crystal & symmetry & system & theory & remark & result \\
\hline
Zr$_{3}$GaN & Cmcm, orthorhombic & - & ML-DFT-PBEsol & - & resistivity at 300 K 32.6 μΩ cm \\
AgNb(PO$_{4}$)$_{2}$(11$\bar{2}$) & C2/m, monoclinic & - & ML-DFT-r2SCAN & - & ionization potential 7.23 eV \\
PbAs2O6 & P63/mcm & at 300 K & ML-DFT-r2SCAN & - & isotopically pure lattice thermal conductivity 8.5 W/(m K) \\
BaRhP2 & Amm2 & - & ML-DFT-HSE06 & - & predicted band gap 0.00 eV \\
ordered Mg$_{0.5}$Zn$_{0.5}$Te$_{0.5}$Se$_{0.5}$(10$\bar{1}$4) & R3m, rhombohedral & - & ML-r2SCAN+rVV10 & - & surface energy 0.60 J/m2 \\
Ba3CeMn4Se3 & Amm2 & - & ML-DFT-r2SCAN & - & formation energy -1.08 eV/atom \\
ScCuAl$_{4}$ & Cmcm, orthorhombic & - & ML-DFT-r2SCAN & - & shear modulus 59 GPa \\
interface of Zn$_{x}$Cd$_{1-x}$Se (x = 0.5625) with Hg$_{0.6875}$Mg$_{0.3125}$S$_{0.6875}$Se$_{0.3125}$, pseudomorphic on InP(001) & - & - & ML-HSE06 + spin-orbit coupling & this method failed a lab check & hole barrier from the first layer into the second 0.10 eV \\
CaF$_{2}$(110)/BaPdS$_{2}$(110) junction & - & - & ML-r2SCAN+rVV10 with HSE06 band edges & - & valence offset (film less substrate) -5.20 eV \\
interface between ZrIr$_{2}$ and BP(001) & - & - & ML-DFT-r2SCAN & - & interface energy 1.26 J/m² \\
PbI$_{2}$ monolayer contacted by PdBi$_{2}$ & - & - & ML-r2SCAN+rVV10 & - & unrelaxed work of separation 0.22 J/m² \\
Y$_{3}$Hf$_{2}$N$_{4}$ & P$\bar{3}$m1, trigonal & - & ML-rev-vdW-DF2 & - & predicted band gap 0.00 eV \\
GeAsSe & C2/m, monoclinic & Sb on the Se site, in the growth that favours it most & ML-r2SCAN+rVV10 with HSE06 band edges & further charges may be stable & formation energy with Fermi level in mid gap 0.90 eV \\
La$_{3}$AlSn$_{3}$ & Cmcm, orthorhombic & - & ML-DFT-r2SCAN & - & plasma frequency 2.16 eV \\
Nb7V2Sn2C5 & Pm & - & ML-DFT-r2SCAN & - & predicted band gap 0.00 eV \\
amorphous Ge26Si23Se51 & - & - & an ML model of a learned potential & - & density 3.80 g/cm³ \\
V2RhIr3 & Cmmm & (010) surface & ML-DFT-r2SCAN & - & surface energy 2.95 J/m2 \\
ordered LiMg$_{0.5}$Cd$_{0.5}$As & P$\bar{4}$m2, tetragonal & - & ML-DFT-HSE06 & - & predicted band gap 1.50 eV \\
interface between La$_{5}$Si$_{3}$ and GaN(0001) & - & - & ML-r2SCAN with HSE06 band edges & this method failed a lab check & electron barrier 0.42 eV \\
ScNb23C12 & P3m1 & - & ML-DFT-r2SCAN & - & predicted band gap 0.00 eV \\
Si0.59375Ge0.28125Sn0.125/Si0.34375Ge0.65625 on Si(001) & - & - & ML-HSE06 + spin-orbit coupling & this method failed a lab check & electron barrier from the first layer into the second 0.17 eV \\
amorphous Ta48Bi46Fe6 oxide & - & - & ML-r2SCAN+rVV10 & a learned potential made the glass & Young's modulus 68 GPa \\
P63/mmc InGaO3(0001) on Pnma SrZnO2(101) & - & - & ML-r2SCAN+rVV10 with HSE06 band edges & - & valence offset (film less substrate) -1.69 eV \\
Bi$_2$O$_{12}$ScSr$_4$Y & No. 109 & - & ML-DFT-HSE06 & - & electronic permittivity 4.02 \\
Ba2NbO4 & I4/mmm & (101) surface & ML-DFT-PBEsol & - & surface energy 0.84 J/m2 \\
HgEuPSe & R3m & Hg migration by the vacancy mechanism, charge: 2, path: the easiest & ML-r2SCAN+rVV10 on a learned potential's paths & - & migration barrier 0.68 eV \\
SbAlO3 & Pcca & - & ML-DFT-r2SCAN & - & static dielectric constant 17.3 \\
Al$_{4}$Si$_{2}$SnSe$_{6}$ & Pm, monoclinic & - & ML-r2SCAN+rVV10 & - & predicted band gap 1.01 eV \\
interface between Y$_{3}$Ge$_{5}$ and AlP(001) & - & - & ML-DFT-r2SCAN & - & interface energy 0.16 J/m² \\
Mn$_{2}$Si$_{2}$Y & I4/mmm & Mn–Si exchange defect, charge: 0 & ML-DFT-r2SCAN & - & energy to exchange two nearby atoms 2.63 eV \\
Ba6Pt2Cu & C2/m & - & ML-r2SCAN+rVV10 & - & bulk modulus 13.2 GPa \\
Tl$_{2}$TiF$_{5}$I & I4mm, tetragonal & - & ML-r2SCAN+rVV10 & - & hole mass 0.91 m_e \\